Machine-learning estimates, not calculations

Crystal	Symmetry	System	Functional	Remark	Result
diamond cubic Si	Fd-3m	interstitial Co next to interstitial Cu	ML-HSE06	shallow levels aren't counted	transition level above valence band (+1/0) 0.74 eV
α-quartz SiO2	-	complex of a single As atom replacing Si and one B atom in place of a host Si atom at nearest-neighbour separation	ML-HSE06	-	binding energy evaluated at the conduction band's bottom -0.58 eV
4H-SiC	P63mc	B on Si's site next to interstitial vanadium (V, which isn't a vacancy)	surrogate HSE06	shallow levels aren't counted	charge-state transition level (+1/0) referenced to the VBM 2.02 eV